These calculated values have been blurred a little, so none is exact.

Property: transition level above valence band (0/-1); system: a complex of N replacing O and N replacing O in rutile tin(IV) oxide (P42/mnm, tetragonal); approximate PBE0 value: 3.06 eV.
Note that the approximate HSE06 transition level below conduction band (0/-1) for a F interstitial in α-quartz silicon(IV) oxide (P3221, trigonal) (remark: F_i can rearrange into a lower defect) is 5.8 eV.
Approximate HSE06 | a complex of O replacing Se and O replacing Se in 2H-tungsten(IV) selenide | binding energy (positive if they attract) (between neutral defects) | 0.3 eV
The approximate r2SCAN value of the segregation energy (from the interior of Al0.5Ga0.5As) for Sn replacing Al or Ga at the interface of Al0.5Ga0.5As grown on GaAs(001) (1.56×10¹⁴ atoms/cm²) is 0.02 eV.
In this work, the binding energy (positive if they attract) (between neutral defects) for a complex of an O vacancy and Sn replacing Ga in indium gallium zinc oxide (P2/m, monoclinic, ordered mixed crystal) at the approximate HSE06 level is 1.5 eV.
If you need the segregation energy (from the interior of Al0.25Ga0.75N) for Te in place of N at the interface of Al0.25Ga0.75N on GaN(0001) (2.85×10¹⁴ per cm²), approximate HSE06 gives -0.2 eV.
The short answer is that the approximate r²SCAN+rVV10 with HSE06 band edges valence offset (film less substrate) for the SiC2N4(111)/hexagonal MoTe2(0001) interface is -1.13 eV.
The approximate r2SCAN value of the unrelaxed work of separation for PdZr deposited on a-Al2O3 (remark: a learned potential made the glass) is 2.50 J/m².
The short answer is that the approximate HSE06 transition level above valence band (+1/0) for a complex of a Li interstitial and Cu replacing Zn in wurtzite zinc monoxide (P63mc, hexagonal) is 1.2 eV.
The work of separation that approximate r²SCAN+rVV10 assigns to Pnma SrGd2O4(001) on R3m InSe(0001) is 0.15 J/m².
With approximate HSE06, the transition level below conduction band (+2/0) for S on O's site next to Sn on Zn's site in wurtzite ZnO (P63mc) is about 0.3 eV.
The approximate r²SCAN+rVV10 with HSE06 band edges electron barrier from the lower sheet into the upper for PtTe2 on PtTeSe (remark: unreliable, as it has next to no gap) is about 0.24 eV.
Question: For PbBi2Te4 on PtSTe (remark: unreliable, as it has next to no gap), what is the electron barrier from the lower sheet into the upper in approximate r²SCAN+rVV10 with HSE06 band edges? Answer: -0.82 eV.
For crystalline WZrC2 on amorphous ZrO2 with 4.5 O/nm² between them (remark: a learned potential made the glass), the unrelaxed work of separation at the approximate r2SCAN level of theory is 2.83 J/m².
In approximate HSE06, the migration barrier (in all three dimensions) associated with P diffusing interstitially in zinc-blende ZnSe (q = +1) is about 0.98 eV.
Entry for a complex of Ti replacing Hf and Si replacing Hf in monoclinic hafnium(IV) oxide (remark: some electrons of Si_Hf–Ti_Hf(-3) may be the host's own): approximate HSE06 transition level below conduction band (-2/-3) = about 0.12 eV.
The segregation energy from the bulk that approximate r²SCAN (VASP, relaxed) assigns to B for Si in plane 3 (site 1, with 4 Si as neighbours) at a contact of amorphous Ti0.33Si0.67 on Si, sample 1 is about -0.4 eV.
What does approximate HSE06 give for the binding energy (positive if they attract) (Fermi level at the valence band's top) of a complex of N replacing O and Hf replacing Si in quartz (silicon(IV) oxide) (P3221, trigonal) (remark: the host may rearrange around Hf_Si–N_O(+4); Hf_Si–N_O(+4) may not be converged)? about 1.98 eV.
